Estimates for ideal, clean interfaces

{"formula": "Sc3InN (110) (Pm-3m) grown on Ta3B2 (100) (P4/mbm)", "xc": "surrogate r2SCAN+rVV10", "separation work [J/m²]": 3.41}
{"formula": "Y4C5 (110) (Pbam) grown on HfSi (001) (Pnma)", "xc": "surrogate r2SCAN+rVV10", "separation work [J/m²]": 2.64}
{"formula": "Zn (0001)/VSi2 (0001) (C40 structure) interface", "xc": "surrogate r2SCAN+rVV10", "remark": "this method has passed no lab check, and failed one on pairs that react", "ideal work of separation (W_sep) [J/m²]": 1.92}
{"formula": "TiN(001) on LiGaO2(010) (β-NaFeO2 structure)", "xc": "surrogate r2SCAN+rVV10", "remark": "this method failed a lab check: a work of adhesion's change between two substrates", "ideal work of separation (W_sep) [J/m²]": 1.32}
{"formula": "Ta2Si (112) (I4/mcm) grown on SrAg5 (0001) (P6/mmm)", "xc": "surrogate r2SCAN+rVV10", "separation work [J/m²]": 2.61}
{"formula": "CoSi2 (110) (Fm-3m) grown on Cu2ZnGeSe4 (001) (I-42m)", "xc": "surrogate r2SCAN+rVV10", "remark": "this method failed a lab check: work of separation", "separation work [J/m²]": 0.96}
{"formula": "R-3m RbHoS2(10-14) on I-42d AgInSe2(110)", "xc": "surrogate r2SCAN+rVV10", "separation work [J/m²]": 0.51}
{"formula": "InSe (0001) (R3m) grown on BaTe (100) (Fm-3m)", "xc": "surrogate r2SCAN+rVV10", "separation work [J/m²]": 0.27}
{"formula": "Nd2O2Te (103) (I4/mmm) grown on RuSe2 (100) (Pa-3)", "xc": "surrogate r2SCAN+rVV10", "separation work [J/m²]": 0.88}
{"formula": "SrHg (110) (Pm-3m) grown on Co2AlSi2 (0001) (P-3m1)", "xc": "surrogate r2SCAN+rVV10", "separation work [J/m²]": 1.99}
{"formula": "Zr2Ni (101) (I4/mcm) grown on LaSe (100) (Fm-3m)", "xc": "surrogate r2SCAN+rVV10", "separation work [J/m²]": 1.83}
{"formula": "Pmn21 Cu2MgSiSe4(010) on Fm-3m HgF2(111)", "xc": "surrogate r2SCAN+rVV10", "separation work [J/m²]": 0.98}
{"formula": "Mg3Sb2 (01-11) (P-3m1) grown on SrAgP (10-10) (P6_3/mmc)", "xc": "surrogate r2SCAN+rVV10", "separation work [J/m²]": 1.32}
{"formula": "BaAg5 (0001) (P6/mmm) grown on SrAg5 (0001) (P6/mmm)", "xc": "surrogate r2SCAN+rVV10", "separation work [J/m²]": 2.11}
{"formula": "Tl (0001)/B-terminated AlB2 (0001) (aluminium diboride structure) interface", "xc": "surrogate r2SCAN+rVV10", "remark": "this method has passed no lab check, and failed one on pairs that react", "ideal work of separation (W_sep) [J/m²]": 1.31}
{"formula": "YB2 (10-11) (P6/mmm) grown on LaRh2 (111) (Fd-3m)", "xc": "surrogate r2SCAN+rVV10", "separation work [J/m²]": 2.85}
{"formula": "Ir (110) (Fm-3m) grown on HfIr3 (111) (Pm-3m)", "xc": "surrogate r2SCAN+rVV10", "separation work [J/m²]": 5.18}
{"formula": "Nb (100) (Im-3m) grown on SnO2 (100) (P4_2/mnm)", "xc": "surrogate r2SCAN+rVV10", "remark": "this method failed a lab check: work of separation", "separation work [J/m²]": 4.13}
{"formula": "P63/mmc WS2(0001) on P-3m1 Hf2N2S(01-11)", "xc": "surrogate r2SCAN+rVV10", "separation work [J/m²]": 0.35}
{"formula": "Cd (10-10) (P6_3/mmc) grown on ScAs (100) (Fm-3m)", "xc": "surrogate r2SCAN+rVV10", "separation work [J/m²]": 0.91}
{"formula": "NiAl (110)/GeO2 (101) (rutile structure) interface", "xc": "surrogate r2SCAN+rVV10", "remark": "this method failed a lab check: a work of adhesion's change between two substrates", "ideal work of separation (W_sep) [J/m²]": 2.22}
{"formula": "P21/c MoO2(100) on Im-3m Mo(110)", "xc": "surrogate r2SCAN+rVV10", "separation work [J/m²]": 2.62}
{"formula": "HfH2 (112) (I4/mmm) grown on NbC (100) (Fm-3m)", "xc": "surrogate r2SCAN+rVV10", "separation work [J/m²]": 2.87}
{"formula": "Nb3B4 (101) (Immm) grown on Ge (111) (Fd-3m)", "xc": "surrogate r2SCAN+rVV10", "remark": "this method failed a lab check: work of separation", "separation work [J/m²]": 2.92}